Estimates for ideal, clean interfaces

Q: What does estimated r2SCAN+rVV10 give for Zn(0001) on Ga$_{2}$O$_{3}$(0001) (corundum type) (remark: this method failed a lab check: a work of adhesion's change between two substrates)?
A: The work of separation is 1.15 J/m².

Task: estimate the estimated r2SCAN+rVV10 result for a cubic Ti$_{3}$InN(111)/orthorhombic BiTi$_{8}$O$_{7}$(010) junction.
Answer: work of separation 2.63 J/m²

Q: What does estimated r2SCAN+rVV10 give for a cubic LaCd(111)/tetragonal NbIr(100) junction?
A: The work of separation is 3.53 J/m².

Task: estimate the estimated r2SCAN+rVV10 result for a tetragonal TaMoN(001)/hexagonal C(0001) junction.
Answer: work of separation 0.6 J/m²

Q: What does estimated r2SCAN+rVV10 give for a cubic Na(110)/tetragonal CdSnAs$_{2}$(110) junction (remark: this method failed a lab check: work of separation)?
A: The work of separation is 1.2 J/m².

Task: estimate the estimated r2SCAN+rVV10 result for a rhombohedral Bi(01$\bar{1}$5)/trigonal CaCd$_{2}$As$_{2}$(0001) junction (remark: this method failed a lab check: work of separation).
Answer: work of separation 0.53 J/m²

Q: What does estimated r2SCAN+rVV10 give for a hexagonal Zr(0001)/hexagonal SrAg$_{5}$(11$\bar{2}$1) junction?
A: The work of separation is 2.47 J/m².

Q: What does estimated r2SCAN+rVV10 give for Fm-3m Cs2GeF6(111) on Pa-3 SrN2O6(111)?
A: The work of separation is 0.18 J/m².

Task: estimate the estimated r2SCAN+rVV10 result for Na(110) on KMgF3(110) (cubic perovskite structure) (remark: this method failed a lab check: a work of adhesion's change between two substrates).
Answer: work of separation 0.39 J/m²

Task: estimate the estimated r2SCAN+rVV10 result for a hexagonal Mg(0001)/hexagonal Sr(10$\bar{1}$0) junction.
Answer: work of separation 1.04 J/m²

Q: What does estimated r2SCAN+rVV10 give for a cubic YP(100)/orthorhombic RuAs$_{2}$(010) junction (remark: this method failed a lab check: work of separation)?
A: The work of separation is 0.98 J/m².

Task: estimate the estimated r2SCAN+rVV10 result for I4/mcm Mo2B(001) on Pm-3m NbIr3(100).
Answer: work of separation 6.58 J/m²